Y3Sn3Co2Zn (space group P-62m) was studied in ML-DFT-r2SCAN, where its absorptive part of the interband relative permittivity at 1.25 eV equals 28.7. V3Ag4Ge (space group Pmmm) was studied in ML-DFT-r2SCAN, where its absorptive part of the interband relative permittivity at 1.25 eV equals 31.6. Within ML-DFT-r2SCAN, SrCu5Si2 (space group Immm) is found to have an absorptive part of the interband relative permittivity at 1.25 eV of 21.2. Sc12Zn6Sn (space group R-3) was studied in ML-DFT-r2SCAN, where its absorptive part of the interband relative permittivity at 1.25 eV equals 33.1.